- monoclinic CuAl(001)/tetragonal HgCdTe2(001) [zincblende (100)] interface: ML-r2SCAN+rVV10 with HSE06 band edges (remark: this method failed a lab check) n-type barrier height -0.25 eV
- HgBeSe2 [Pna21], substitutional lithium impurity at the mercury site, growth conditions giving the lowest defect formation energy: ML-r2SCAN with HSE06 band edges (remark: further charges may be stable) E_form (EF at midgap) -0.09 eV
- a-TiO2-ZnO-Nb2O5 (molar ratio 52.9:41.3:5.8): ML-r2SCAN+rVV10 (remark: a learned potential made the glass) Young's modulus E 107 GPa
- Ba2Ti7O16 [R-3], evaluated at temperature T = 300 K: ML-DFT (r2SCAN) monoisotopic lattice thermal conductivity 2.49 W m-1 K-1
- SrLa2P2N6 [Pm]: ML-hybrid DFT (HSE06) predicted band gap Eg 2.88 eV
- CsLiTiS3 [Cmcm], (101) slab, from the bulk band edges: ML-r2SCAN+rVV10 ionisation energy 5.23 eV
- tetragonal Nb4O5(100)/hexagonal Si3N4(10-10) interface: ML-r2SCAN+rVV10 with HSE06 band edges (remark: this method failed a lab check) n-type barrier height 3.38 eV
- amorphous Ge40C35W25 oxide: ML-DFT (r2SCAN) (remark: a learned potential made the glass) static dielectric constant 6.28